Machine-learning estimates, not calculations

At the estimated r2SCAN+rVV10 level, Mo$_3$B$_2$ (201) [P4/mbm]/Pr$_2$O$_2$Te (103) [I4/mmm] (remark: this method failed a lab check: work of separation) shows an ideal work of separation of 1.73 J m⁻².
At the estimated r2SCAN+rVV10 level, PdCoO$_2$ (0001) [R$\bar{3}$m]/BiOBr (001) [P4/nmm] (remark: this method failed a lab check: work of separation) shows an ideal work of separation of 1.22 J m⁻².
At the estimated r2SCAN+rVV10 level, P63mc Ru7B3(0001) on Im-3m W(111) shows an ideal work of separation of 5.71 J m⁻².
According to estimated r2SCAN+rVV10, VB (010) [Cmcm]/Ta$_2$C (0001) [P$\bar{3}$m1] has an ideal work of separation of 6.09 J m⁻².
According to estimated r2SCAN+rVV10, AgMg (110) deposited on rock salt-structured ScN (001) (remark: this method failed its lab check) has an ideal work of separation of 1.03 J m⁻².
At the estimated r2SCAN+rVV10 level, Ru (10$\bar{1}$0) [P6$_3$/mmc]/BiO$_2$ (001) [C2/c] (remark: this method failed a lab check: work of separation) shows an ideal work of separation of 2.89 J m⁻².
At the estimated r2SCAN+rVV10 level, V$_2$AlC (10$\bar{1}$0) [P6$_3$/mmc]/MgAu (110) [Pm$\bar{3}$m] shows an ideal work of separation of 1.7 J m⁻².
According to estimated r2SCAN+rVV10, ZrTe$_2$ (0001) [P$\bar{3}$m1]/CeO$_2$ (111) [Fm$\bar{3}$m] (remark: this method failed a lab check: work of separation) has an ideal work of separation of 0.45 J m⁻².
At the estimated r2SCAN+rVV10 level, FeAl$_6$ (001) [Cmcm]/Au (100) [Fm$\bar{3}$m] shows an ideal work of separation of 3.1 J m⁻².
At the estimated r2SCAN+rVV10 level, Pt$_2$Si (100) [I4/mmm]/Ba$_2$ZnO$_3$ (001) [C2/c] (remark: this method failed a lab check: work of separation) shows an ideal work of separation of 1.52 J m⁻².
At the estimated r2SCAN+rVV10 level, R-3m Sr3V2O8(01-12) on Fd-3m La2Hf2O7(110) shows an ideal work of separation of 1.01 J m⁻².
According to estimated r2SCAN+rVV10, Nb$_2$O$_5$ (111) [C2/c]/SrCaSn (100) [Pnma] has an ideal work of separation of 1.41 J m⁻².
At the estimated r2SCAN+rVV10 level, Immm Na2PtO2(010) on P-3m1 Tm2O2S(0001) shows an ideal work of separation of 1.1 J m⁻².
At the estimated r2SCAN+rVV10 level, KYS$_2$ (10$\bar{1}$4) [R$\bar{3}$m]/LaScO$_3$ (111) [Pnma] shows an ideal work of separation of 1.08 J m⁻².
According to estimated r2SCAN+rVV10, Pm-3m Ti3AlC(100) on P63/mmc Lu(0001) has an ideal work of separation of 3.23 J m⁻².
At the estimated r2SCAN+rVV10 level, Fe (110) deposited on fluorite-structured NiSi$_2$ (110) (remark: this method has passed no lab check, and failed one on pairs that react) shows an ideal work of separation of 3.75 J m⁻².
According to estimated r2SCAN+rVV10, Co$_2$MnGa (110) [Fm$\bar{3}$m]/Ta$_2$Se$_3$ (10$\bar{1}$) [P2$_1$/m] has an ideal work of separation of 1.34 J m⁻².
At the estimated r2SCAN+rVV10 level, CoSi (100) [P2$_1$3]/Ir$_2$P (100) [Fm$\bar{3}$m] shows an ideal work of separation of 4.66 J m⁻².
At the estimated r2SCAN+rVV10 level, TaB$_2$ (10$\bar{1}$1) [P6/mmm]/Sc$_3$InN (110) [Pm$\bar{3}$m] shows an ideal work of separation of 2.41 J m⁻².
According to estimated r2SCAN+rVV10, SrN$_2$O$_6$ (100) [Pa$\bar{3}$]/La$_2$Sn$_2$O$_7$ (100) [Fd$\bar{3}$m] has an ideal work of separation of 0.79 J m⁻².
According to estimated r2SCAN+rVV10, HfSiS (001) [P4/nmm]/MgIn$_2$S$_4$ (100) [Fd$\bar{3}$m] (remark: this method failed a lab check: work of separation) has an ideal work of separation of 0.3 J m⁻².
According to estimated r2SCAN+rVV10, P21/m PbTi3O7(101) on P-6m2 GaSe(0001) has an ideal work of separation of 0.25 J m⁻².
At the estimated r2SCAN+rVV10 level, Fe$_3$O$_4$ (110) [Fd$\bar{3}$m]/Mg (0001) [P6$_3$/mmc] shows an ideal work of separation of 1.51 J m⁻².
At the estimated r2SCAN+rVV10 level, Fd-3m NdPt2(110) on C2/m Sr2Ru3O10(10-1) shows an ideal work of separation of 4.01 J m⁻².
According to estimated r2SCAN+rVV10, BaO$_2$ (110) [I4/mmm]/Na$_3$As (0001) [P6$_3$/mmc] has an ideal work of separation of 0.65 J m⁻².
According to estimated r2SCAN+rVV10, P63/mmc Ru(0001) on I41/a SrZnF4(101) (remark: this method failed a lab check: work of separation) has an ideal work of separation of 0.99 J m⁻².
At the estimated r2SCAN+rVV10 level, P4/mmm TiAlN2(001) [rock salt (100)] on C2/m Gd3BiO3(20-1) (remark: this method failed a lab check: work of separation) shows an ideal work of separation of 1.65 J m⁻².
At the estimated r2SCAN+rVV10 level, PaIr$_3$ (100) [Pm$\bar{3}$m]/TiC (100) [Fm$\bar{3}$m] shows an ideal work of separation of 3.33 J m⁻².
At the estimated r2SCAN+rVV10 level, P4/mbm Mo3B2(201) on P-4m2 AlInAs2(112) [zincblende (110)] (remark: this method failed a lab check: work of separation) shows an ideal work of separation of 2.1 J m⁻².
At the estimated r2SCAN+rVV10 level, Al (110) [Fm$\bar{3}$m]/Li$_2$ZrF$_6$ (10$\bar{1}$0) [P$\bar{3}$1m] (remark: this method failed a lab check: work of separation) shows an ideal work of separation of 0.21 J m⁻².
At the estimated r2SCAN+rVV10 level, P63/mmc Mg(10-10) on I-42d CuAlTe2(103) (remark: this method failed a lab check: work of separation) shows an ideal work of separation of 0.96 J m⁻².
At the estimated r2SCAN+rVV10 level, Pt$_3$Sn (111) deposited on CuAl2-structured Ta$_2$B (101) (remark: this method has passed no lab check, and failed one on pairs that react) shows an ideal work of separation of 4.37 J m⁻².